Machine-learning estimates, not calculations

Calculations on Ru_i diffusion in wurtzite aluminum nitride in No. 186 (q = 0) with ML-r²SCAN yield a migration barrier of 1.55 eV.

Calculations on an O–Zr defect pair (O_In–Zr_In) in bixbyite indium(III) oxide in No. 206 with ML-predicted HSE (remark: shallow levels aren't counted) yield a (2+/3+) CTL above the VBM of 0.46 eV.

Calculations on As migration by the vacancy mechanism in Al2O3 in R-3c (corundum, on O's site, paired with a vacancy of O, charge +1) with ML-predicted r²SCAN yield a migration barrier of 2.78 eV.

With ML-predicted r²SCAN, we obtain for migration of the Ni_C–V_C pair in 3C-silicon carbide in No. 216 (q = 0) a migration barrier of 4.97 eV.